amorphous Te₀.₅₃Si₀.₄Se₀.₀₇; ML-r2SCAN+D3 (remark: a learned potential made the glass); estimated bandgap energy with band tails omitted 1.43 eV
amorphous Se₀.₄₂As₀.₃₂Sb₀.₁Te₀.₀₉Ge₀.₀₇; ML-r2SCAN+D3 (remark: a learned potential made the glass); estimated bandgap energy with band tails omitted 1.49 eV
amorphous Ge₀.₆₁Y₀.₃₉O₁.₈; ML-DFT (r2SCAN) (remark: a learned potential made the glass); estimated energy gap including band tails 3.84 eV
amorphous Te₀.₄₃Sb₀.₃Se₀.₁₉Si₀.₀₈; ML-hybrid DFT (HSE06) (remark: a learned potential made the glass); estimated bandgap energy with band tails omitted 1.54 eV
amorphous Al54Si41La5 oxide; ML-DFT (r2SCAN) (remark: a learned potential made the glass); estimated energy gap including band tails 4.28 eV
amorphous Te₀.₅₇Ge₀.₂₆S₀.₁₇; ML-hybrid DFT (HSE06) (remark: a learned potential made the glass); estimated bandgap energy with band tails omitted 1.46 eV
amorphous Si₀.₈₃Ta₀.₁₇O₂.₀₈; ML-hybrid DFT (HSE06) (remark: a learned potential made the glass); estimated energy gap including band tails 5.60 eV
amorphous Se₀.₄₅Te₀.₃Ge₀.₂As₀.₀₅; ML-hybrid DFT (HSE06) (remark: a learned potential made the glass); estimated bandgap energy with band tails omitted 1.82 eV